amorphous Si40H60 at 2.630 g/cm³ was studied in ML-r2SCAN+rVV10 (remark: a learned potential made the glass), where its tensile modulus equals 151 GPa.
rhombohedral MgTiO₃ (0001) on an orthorhombic BaPdS₂ (010) substrate, coincidence cell 2 was studied in ML-r2SCAN+rVV10 with HSE06 band edges, where its valence band discontinuity ΔEv (positive if higher in MgTiO₃) equals -2.72 eV.
Within ML-r2SCAN with HSE06 band edges, a Tl substitutional on O (Tl_{O}) in ordered Sr₀.₅Ca₀.₅O in I4₁/amd, No. 141 (optimal growth conditions for forming the defect) (remark: further charges may be stable) is found to have a formation energy with the Fermi level at midgap of 4.29 eV.
amorphous La₄₆N₃₉P₁₅ was studied in ML-DFT-r2SCAN (remark: a learned potential made the glass), where its formation energy E_f equals -1.48 eV/atom.
Within ML-HSE06 + SOC, an AlAs/Sn heterostructure, pseudomorphic on AlP₀.₈₇₅Sb₀.₁₂₅(001) (remark: this method failed a lab check) is found to have a valence band discontinuity ΔEv (positive if higher in AlAs) of -1.37 eV.
ScP(011) in Amm2, No. 38 was studied in ML-RPBE, where its ΔE_N (RPBE) equals 0.31 eV.
The (10-10) surface of MnIr3 in P63/mmc was studied in ML-DFT-r2SCAN, where its electron work function equals 5.03 eV.
Within ML-HSE06 on a learned potential's paths, Cr vacancy diffusion in Cr₆GeO₁₂ in R3̄, No. 148 (ion charge: 3, path: the easiest) is found to have a migration barrier Em of 2.50 eV.
Within ML-DFT-r2SCAN, AgTlBi₂P₄(213) in I4̄2m, No. 121 is found to have a surface energy γ of 0.30 J m⁻².
Within ML-DFT-r2SCAN, Li₂LaCu₉(112̄0) in R3̄m, No. 166 is found to have a surface energy γ of 1.30 J m⁻².
Within ML-DFT-r2SCAN, a Ni₃Tc/HfO₂ gate stack (remark: a learned potential made the glass) is found to have an unrelaxed work of adhesion of 1.98 J m⁻².
Within ML-DFT-r2SCAN, MgNb₃C₄ in Cm, No. 8 is found to have a ρ(300 K) of 59 micro-ohm cm.
Within ML-HSE06 with spin-orbit coupling, Rb₂AgTaTe₄ in Fddd, No. 70 is found to have an estimated Eg of 1.84 eV.
Within ML-DD-RSH-CAM, a Si substitutional on As (Si_{As}) in ZnGa₄As₄S in R3m, No. 160 (remark: further charges may be stable) is found to have a (0/−) CTL above the VBM of 0.06 eV.
amorphous GeO₂-ZnO-SnO₂ (molar ratio 65:32:3) was studied in ML-r2SCAN+rVV10 (remark: a learned potential made the glass), where its formation energy E_f equals -1.69 eV/atom.
Ge on the P site (Ge_{P}) in ZnGeP₂ in I4̄2d, No. 122 was studied in ML-DD-RSH-CAM (remark: further charges may be stable), where its (0/−) CTL above the VBM equals 0.64 eV.
Within ML-DFT-r2SCAN, Mn as a dilute alloying solute in Sc in P6/mmm, No. 191 is found to have a solution energy relative to the elemental solute of 0.23 eV.
amorphous HfO₂-ZrO₂-La₂O₃-Y₂O₃ (molar ratio 66.7:22.2:6.7:4.4) was studied in ML-DFT-r2SCAN (remark: a learned potential made the glass), where its εs equals 20.9.
Within ML-DFT-r2SCAN, Ga6MoZn in I4/mmm is found to have a bare plasma frequency ωpl of 4.17 eV.
monolayer WSi2N4 on graphite was studied in ML-r2SCAN+rVV10 with HSE06 band edges (remark: this method failed a lab check), where its n-SBH equals 1.62 eV.
Within ML-DFT-r2SCAN, an Ir₃Ta/ZrO₂ gate stack (remark: a learned potential made the glass; this method failed a lab check) is found to have an EWF of 4.51 eV.
amorphous Ti48Sb14Te32Se6 was studied in ML-r2SCAN+rVV10 (remark: a learned potential made the glass), where its tensile modulus equals 54 GPa.
As₂TeSe₂ in C2/m, No. 12 was studied in ML-r2SCAN and r2SCAN+rVV10, where its static relative permittivity equals 72.
La₄Ti₃O₁₂(0001) in R3̄, No. 148 was studied in ML-DFT-r2SCAN, where its valence band maximum below the vacuum level equals 5.44 eV.
In₄Co₅AgAs₄(101̄0) in P6̄2m, No. 189 was studied in ML-r2SCAN+rVV10, where its surface energy γ equals 1.14 J m⁻².
tetragonal BaAl₂Te₄ (100) covered by cubic GaSb (110) was studied in ML-r2SCAN+rVV10 (remark: this method failed a lab check), where its interfacial work of separation equals 0.28 J m⁻².
Within ML-DFT-r2SCAN, Sc₃Y₄Al₄ in Immm, No. 71 is found to have an estimated Eg of 0.00 eV.
double-layer Mn(OH)₂ was studied in ML-r2SCAN+rVV10 (remark: this method failed a lab check), where its work of adhesion equals 0.568 J m⁻².
A Ta substitutional on Hf (Ta_{Hf}) in HfO₂ in P4/mnc, No. 128 was studied in ML-DFT-HSE06 (remark: further charges may be stable), where its (+/0) CTL above the VBM equals 4.57 eV.
Within ML-DFT-r2SCAN, Mg₂Mn₁₀Zn₅Cu in Cmcm, No. 63 is found to have a shear modulus G of 46.2 GPa.
Na₂Fe₂GeSe₆ in C2/m, No. 12 was studied in ML-DFT-r2SCAN, where its electron effective mass equals 2.20 m₀.
Within ML-r2SCAN and r2SCAN+rVV10, SiMoS4 in Amm2 is found to have an electronic contribution to the dielectric constant of 7.68.